Predictions of a model fitted to DFT for possibly hypothetical materials:

Within ML-r2SCAN, Sn4GaDy3 (P-6, No. 174) is found to have a localised surface plasmon Q factor (−ε_1/ε_2) for 633 nm light of 0.04. RhCaO2 (P4/mmm, No. 123) was studied in ML-r²SCAN+rVV10, where its localised surface plasmon Q factor (−ε_1/ε_2) for 633 nm light equals 0.35.